Predictions of a model fitted to DFT for real and hypothetical materials:

formula	symmetry	theory	shear modulus μ [GPa]
NaYBC6	F-43m	ML-r2SCAN	66
Sc2Ba3	Fdd2	ML-r2SCAN+rVV10	8
BaPdCuGa5	Imm2	ML-r2SCAN	38
Cu2MgO4	Pbcm	ML-r2SCAN	57
Ba3Fe2O6	I4/mmm	ML-r2SCAN+rVV10	52
TaV14Mo	P6_122	ML-r2SCAN	42
MgHfSi2O7	Imma	ML-r2SCAN	126
Ce3AmZr4O14	R-3m	ML-r2SCAN+U	86